Approximate values from a learned model for materials that may not exist (not simulated directly).

ML-DFT (r2SCAN) run on MgSe3Zn2 (010) (space group No. 44) finished: r²SCAN adsorption energy of NH3 = -1.08 eV
ML-DFT (r2SCAN) run on In6N12TaTh12 (010) (space group No. 11) finished: E_ads(O) from r2SCAN = -1.84 eV
an ML model of the study of adsorption in HSE06+D4 (starting from r2SCAN's structures) run on TiFe2B2 (space group I4/mmm), (001) surface finished: O adsorption energy (HSE06+D4) = -1.79 eV
ML-DFT (r2SCAN) run on PtRu5Ti6 (100) (space group No. 71) finished: E_ads(H) from r2SCAN = -1.09 eV
ML-RPBE run on HfMnP (11-21) (space group No. 189) finished: DFT-RPBE COOH adsorption energy = -1.88 eV
ML-DFT (r2SCAN) run on Nb7Co6Pt2Pd4Mg2Sn7 (space group Amm2), (001) surface finished: r²SCAN adsorption energy of H2O = -0.75 eV
an ML model of the study of adsorption in HSE06 (starting from r2SCAN's structures) run on InRe2Zr3 (001) (space group No. 123) finished: S adsorption energy (HSE06) = -3.42 eV
ML-DFT (r2SCAN) run on Ca6Sr5 (011) (space group No. 71) finished: E_ads(H) from r2SCAN = -0.84 eV
ML-RPBE run on MoN5Ti3 (010) (space group No. 36) finished: RPBE ΔE_ads(*S) = -0.54 eV
ML-DFT (r2SCAN) run on Hf4N6Y (001) (space group No. 12) finished: E_ads(O) from r2SCAN = -1.37 eV
an ML model of the study of adsorption in HSE06 (starting from r2SCAN+rVV10's structures) run on ordered Sr0.5Ba0.5O (001) (space group No. 59) finished: HSE06 adsorption energy of CO = -0.61 eV
ML-DFT (r2SCAN) run on NaTe4Ti2 (01-15) (space group No. 166) finished: E_ads(H) from r2SCAN = 0.20 eV
ML-DFT (r2SCAN) run on Cr3N (010) (space group No. 63) finished: r²SCAN adsorption energy of CO = -2.21 eV
an ML model of the study of adsorption in HSE06 (starting from r2SCAN's structures) run on AgPt (101) (space group No. 123) finished: H adsorption energy (HSE06) = -0.68 eV
ML-RPBE run on Cr3Nb4Ru (301) (space group No. 47) finished: DFT-RPBE CO adsorption energy = -2.11 eV
ML-RPBE run on Ta3B (space group R-3c), (10-11) surface finished: RPBE ΔE_ads(*H) = -1.01 eV
ML-DFT (r2SCAN) run on Ni2AuSn (space group Amm2), (100) surface finished: E_ads(H) from r2SCAN = -0.31 eV
ML-DFT (r2SCAN) run on AlGe3Ir3Pt (001) (space group No. 6) finished: E_ads(H) from r2SCAN = -0.75 eV
ML-RPBE run on B4Nb2Sc (100) (space group No. 71) finished: RPBE ΔE_ads(*Cl) = -2.42 eV
an ML model of the study of adsorption in HSE06+D4 (starting from r2SCAN's structures) run on Ag2In2Sn3Y5 (010) (space group No. 43) finished: ΔE_ads(CO) at the HSE06-D4 level = -1.64 eV
an ML model of the study of adsorption in HSE06 (starting from r2SCAN's structures) run on O12SbTl6 (10-11) (space group No. 148) finished: HSE06 adsorption energy of CO = -0.95 eV
ML-RPBE run on MoNbPt4 (101) (space group No. 47) finished: DFT-RPBE OH adsorption energy = -0.65 eV
ML-RPBE run on BaN2 (space group I4/mmm), (001) surface finished: RPBE ΔE_ads(*H) = 0.20 eV
ML-RPBE run on IrMg3Pt5 (11-20) (space group No. 189) finished: RPBE ΔE_ads(*H) = -0.61 eV